Estimates for ideal, clean interfaces

Pm-3m RuAl(100) on Pm-3m HoTl(110) was studied in ML-r2SCAN+rVV10, where its separation work equals 4.07 J/m².

Within ML-r2SCAN+rVV10, AlN(11-20) with a TeO3(01-12) overlayer is found to have a separation work of 3.29 J/m².

Ru(0001) with a RuB2(001) overlayer was studied in ML-r2SCAN+rVV10, where its separation work equals 3.93 J/m².

Within ML-r2SCAN+rVV10, ThNi2(0001) with an IrO2(100) overlayer is found to have a separation work of 5.34 J/m².